These calculated values have been blurred a little, so none is exact

crystal; system; functional; remark; result
monoclinic HfO2; F_O-Y_Hf pair; approximate HSE06; -; neutral binding energy 5.46 eV
wurtzite GaN; nearest-neighbour configuration of the C_Ga substitutional defect and substitutional C on the Ga site; approximate HSE06; -; binding energy associated with C_Ga(+1) + C_Ga(+2) → C_Ga–C_Ga(+3) 1 eV
α-quartz SiO2; first-neighbour pair formed by Mg substituting for Si and the K_i defect; approximate HSE06; "the host may rearrange around Mg_Si–K_i(+1); Mg_Si–K_i(+1) may not be converged; the host may rearrange around Mg_Si(0)"; defect-pair binding energy for Mg_Si(0) + K_i(+1) → Mg_Si–K_i(+1) 1.83 eV